Estimates for ideal, clean interfaces

When Pm-3m MgAg(100) on Pmc21 AlGaN2(110) [wurtzite (10-10)] is calculated with surrogate r²SCAN+rVV10 (remark: this method failed a lab check: work of separation), the work of separation (WoS) is 1.91 J/m².

We ran surrogate r²SCAN+rVV10 on tetragonal TaO$_{2}$(110)/tetragonal InPS$_{4}$(100) (remark: this method failed a lab check: work of separation) and found that its work of separation (WoS) is 1.29 J/m².

We ran surrogate r²SCAN+rVV10 on hexagonal Yb$_{3}$Si$_{5}$(10$\bar{1}$1)/NaCl-type ErAs(100) and found that its work of separation (WoS) is 1.24 J/m².

We ran surrogate r²SCAN+rVV10 on L12 NbIr$_{3}$(110)/tetragonal Zr$_{3}$Te(100) and found that its work of separation (WoS) is 4.8 J/m².

We ran surrogate r²SCAN+rVV10 on cubic NiMnSb(110)/α-Al(111) and found that its work of separation (WoS) is 2.11 J/m².

We ran surrogate r²SCAN+rVV10 on tetragonal LaOF(001)/tetragonal La$_{2}$Pd$_{2}$O$_{5}$(110) and found that its work of separation (WoS) is 1.48 J/m².

We ran surrogate r²SCAN+rVV10 on monoclinic YTaO$_{4}$(010)/B1 KI(110) and found that its work of separation (WoS) is 0.32 J/m².

We ran surrogate r²SCAN+rVV10 on hexagonal BaAg$_{5}$(10$\bar{1}$0)/bcc Nb(110) and found that its work of separation (WoS) is 2.51 J/m².